Rough figures, taken from calculations and perturbed at random

* SiC (P63mc), Ca_i [+2], 4H: approximate r2SCAN kinetic barrier to long-range diffusion (within the (0 0 1) plane) 2.57 eV
* polar orthorhombic HfO2, N_O-Ti_Hf complex: approximate HSE06 (remark: the host may rearrange around N_O–Ti_Hf(+5); the host may rearrange around N_O(+7); N_O(+7) may not be converged; the host may rearrange around Ti_Hf(+2)) complex binding energy with E_F at the host's own trapped hole's level 1.14 eV